# Approximate values from a learned model for possibly hypothetical materials (not calculations)

With ML-r2SCAN+rVV10, we obtain for Hf₀.₅₇La₀.₂₁Si₀.₁₄Al₀.₀₈O₁.₈₅₅ glass (remark: a learned potential made the glass) a dens. of 7.3 g cm⁻³. Calculations on amorphous Y62Al38 oxide with ML-r2SCAN+rVV10 (remark: a learned potential made the glass) yield a dens. of 4.5 g cm⁻³. Calculations on Ge₀.₃₄Nb₀.₂₈Te₀.₂₃Ti₀.₁₅O₂.₁₄ glass with ML-r2SCAN+rVV10 (remark: a learned potential made the glass) yield a dens. of 4.5 g cm⁻³. With ML-r2SCAN+rVV10, we obtain for In₀.₄₈Ga₀.₂₈Sn₀.₂₄O₁.₆₂ glass (remark: a learned potential made the glass) a dens. of 6.4 g cm⁻³. Calculations on amorphous As26Ge20Se12Te42 with ML-r2SCAN+rVV10 (remark: a learned potential made the glass) yield a dens. of 5.1 g cm⁻³. With ML-r2SCAN+rVV10, we obtain for Si₀.₆₃Hf₀.₁₉Nb₀.₁₈O₂.₀₉ glass (remark: a learned potential made the glass) a dens. of 3.7 g cm⁻³. With ML-r2SCAN+rVV10, we obtain for Sn₀.₅₆Zn₀.₂₄Mg₀.₁₃Ba₀.₀₇O₁.₅₆ glass (remark: a learned potential made the glass) a dens. of 6.0 g cm⁻³. With ML-r2SCAN+rVV10, we obtain for amorphous Pb79Ti9Al8Zr4 oxide (remark: a learned potential made the glass) a dens. of 7.5 g cm⁻³. Calculations on Zr₀.₃₂La₀.₂₈Ta₀.₂₃Hf₀.₁₇O₁.₉₇₅ glass with ML-r2SCAN+rVV10 (remark: a learned potential made the glass) yield a dens. of 7.0 g cm⁻³. Calculations on ZrSiGeOxNy glass (Zr:Si:Ge = 45:35:20, O:N = 61:39) with ML-r2SCAN+rVV10 (remark: a learned potential made the glass) yield a dens. of 4.5 g cm⁻³. With ML-r2SCAN+rVV10, we obtain for Si₀.₃₅La₀.₃₅Ti₀.₃O₁.₈₂₅ glass (remark: a learned potential made the glass) a dens. of 4.4 g cm⁻³. Calculations on HfTaScOxNy glass (Hf:Ta:Sc = 68:26:6, O:N = 64:36) with ML-r2SCAN+rVV10 (remark: a learned potential made the glass) yield a dens. of 9.5 g cm⁻³. Calculations on amorphous As35Sb7Zr58 with ML-r2SCAN+rVV10 (remark: a learned potential made the glass) yield a dens. of 6.5 g cm⁻³. With ML-r2SCAN+rVV10, we obtain for Ti₀.₄Te₀.₂₉La₀.₂₆Al₀.₀₅O₁.₈₄₅ glass (remark: a learned potential made the glass) a dens. of 5.1 g cm⁻³. Calculations on Ti₀.₇La₀.₃O₁.₈₅ glass with ML-r2SCAN+rVV10 (remark: a learned potential made the glass) yield a dens. of 4.8 g cm⁻³. Calculations on Ge₀.₄₃As₀.₁₃Sb₀.₄₄ glass with ML-r2SCAN+rVV10 (remark: a learned potential made the glass) yield a dens. of 5.7 g cm⁻³. With ML-r2SCAN+rVV10, we obtain for amorphous Nb9Se91 (remark: a learned potential made the glass) a dens. of 4.3 g cm⁻³. Calculations on Y₀.₅₅Nb₀.₄₅O₁.₉₅ glass with ML-r2SCAN+rVV10 (remark: a learned potential made the glass) yield a dens. of 5.1 g cm⁻³. Calculations on AlHfSiOxNy glass (Al:Hf:Si = 48:32:20, O:N = 88:12) with ML-r2SCAN+rVV10 (remark: a learned potential made the glass) yield a dens. of 5.4 g cm⁻³. With ML-r2SCAN+rVV10, we obtain for Ta₀.₄₁La₀.₃₅Si₀.₂₄O₂.₀₃ glass (remark: a learned potential made the glass) a dens. of 6.2 g cm⁻³. With ML-r2SCAN+rVV10, we obtain for Y₀.₆₈Zr₀.₃₂O₁.₆₆ glass (remark: a learned potential made the glass) a dens. of 5.2 g cm⁻³. With ML-r2SCAN+rVV10, we obtain for Al₀.₃₆Hf₀.₂₄Sc₀.₂Ta₀.₂O₁.₈₂ glass (remark: a learned potential made the glass) a dens. of 6.3 g cm⁻³. With ML-r2SCAN+rVV10, we obtain for In₀.₅₅Zn₀.₂₆Si₀.₁₉O₁.₄₆₅ glass (remark: a learned potential made the glass) a dens. of 5.7 g cm⁻³. Calculations on amorphous Te64Ni21Zr15 oxide with ML-r2SCAN+rVV10 (remark: a learned potential made the glass) yield a dens. of 5.4 g cm⁻³.